Estimated by a model fitted to DFT

* wurtzite AlN, C_N-Nb_Al complex: ML-estimated HSE06 (remark: shallow levels aren't counted) E(+2/+1) − E_VBM 0.05 eV